{"compound": "FeRh4Si2", "space_group": "#166", "method": "ML-DFT (r2SCAN)", "hydrostatic bulk modulus [GPa]": 224}
{"compound": "N10H16CoO10", "space_group": "#2", "method": "ML-r2SCAN+U+rVV10", "hydrostatic bulk modulus [GPa]": 21}
{"compound": "monoclinic YNiO3 perovskite", "method": "ML-r2SCAN+U", "hydrostatic bulk modulus [GPa]": 189}
{"compound": "Ca4TlRh2Se5", "space_group": "Imma", "method": "ML-DFT (r2SCAN)", "hydrostatic bulk modulus [GPa]": 56}
{"compound": "Ba4GaSn3", "space_group": "Pmm2", "method": "ML-DFT (r2SCAN)", "hydrostatic bulk modulus [GPa]": 28}
{"compound": "Hf2PdGa2", "space_group": "P4/mbm", "method": "ML-DFT (r2SCAN)", "hydrostatic bulk modulus [GPa]": 146}
{"compound": "As2HfAlO", "space_group": "P4/mmm", "method": "ML-DFT (r2SCAN)", "hydrostatic bulk modulus [GPa]": 112}
{"compound": "P2Te2S", "space_group": "#160", "method": "ML-r2SCAN+rVV10", "hydrostatic bulk modulus [GPa]": 30}
{"compound": "Sn3MgRhO6", "space_group": "#167", "method": "ML-DFT (r2SCAN)", "hydrostatic bulk modulus [GPa]": 87}
{"compound": "SrGeF6", "space_group": "R-3", "method": "ML-DFT (r2SCAN)", "hydrostatic bulk modulus [GPa]": 9}
{"compound": "ErCsSe2", "space_group": "#3", "method": "ML-DFT (r2SCAN)", "hydrostatic bulk modulus [GPa]": 36}
{"compound": "Na2ZnPb2S6", "space_group": "#9", "method": "ML-DFT (r2SCAN)", "hydrostatic bulk modulus [GPa]": 24}
{"compound": "SrMg2ZnSn", "space_group": "#107", "method": "ML-DFT (r2SCAN)", "hydrostatic bulk modulus [GPa]": 42}
{"compound": "WO(AsO4)", "space_group": "C2/c", "method": "ML-r2SCAN+U", "hydrostatic bulk modulus [GPa]": 75}
{"compound": "Hg2Cd", "space_group": "#190", "method": "ML-DFT (r2SCAN)", "hydrostatic bulk modulus [GPa]": 46}
{"compound": "Sr2Ta2CoTeO7", "space_group": "#8", "method": "ML-r2SCAN+U", "hydrostatic bulk modulus [GPa]": 92}
{"compound": "Ba10Ga4Sb5Pd6", "space_group": "#15", "method": "ML-DFT (r2SCAN)", "hydrostatic bulk modulus [GPa]": 39}
{"compound": "TiSiAl2", "space_group": "#63", "method": "ML-DFT (r2SCAN)", "hydrostatic bulk modulus [GPa]": 119}
{"compound": "Er2RuAl4Ge2", "space_group": "#139", "method": "ML-DFT (r2SCAN)", "hydrostatic bulk modulus [GPa]": 100}
{"compound": "Y3Ru2Au", "space_group": "#123", "method": "ML-DFT (r2SCAN)", "hydrostatic bulk modulus [GPa]": 107}
{"compound": "Ra2Zr2O5", "space_group": "Imma", "method": "ML-DFT (r2SCAN)", "hydrostatic bulk modulus [GPa]": 120}
{"compound": "C8H14O12La2", "space_group": "P3", "method": "ML-r2SCAN+rVV10", "hydrostatic bulk modulus [GPa]": 37}
{"compound": "Cs4Au7Si2", "space_group": "#166", "method": "ML-DFT (r2SCAN)", "hydrostatic bulk modulus [GPa]": 33}
{"compound": "NbPdZnSi2", "space_group": "#119", "method": "ML-DFT (r2SCAN)", "hydrostatic bulk modulus [GPa]": 166}
{"compound": "Nb4As3Te2", "space_group": "R3m", "method": "ML-DFT (r2SCAN)", "hydrostatic bulk modulus [GPa]": 66}
{"compound": "Tb2Mo2C3", "space_group": "#12", "method": "ML-DFT (r2SCAN)", "hydrostatic bulk modulus [GPa]": 168}
{"compound": "WOs7", "space_group": "#187", "method": "ML-DFT (r2SCAN)", "hydrostatic bulk modulus [GPa]": 329}
{"compound": "Co4GaS8", "space_group": "#216", "method": "ML-DFT (r2SCAN)", "hydrostatic bulk modulus [GPa]": 84}
{"compound": "Ti3Ir2CuGa2Al", "space_group": "#38", "method": "ML-DFT (r2SCAN)", "hydrostatic bulk modulus [GPa]": 178}
{"compound": "Ba3Ti3Sb4As2", "space_group": "#189", "method": "ML-r2SCAN+rVV10", "hydrostatic bulk modulus [GPa]": 48}
{"compound": "CaScAgTe2Se", "space_group": "#63", "method": "ML-r2SCAN+rVV10", "hydrostatic bulk modulus [GPa]": 50}
{"compound": "La2Mo6In3", "space_group": "#189", "method": "ML-DFT (r2SCAN)", "hydrostatic bulk modulus [GPa]": 108}